| Formula | Symmetry | Method | Predicted band-gap energy [eV] |
|---|---|---|---|
| InMgCaOF5 | Pca21 | ML-HSE06 hybrid DFT | 4.80 |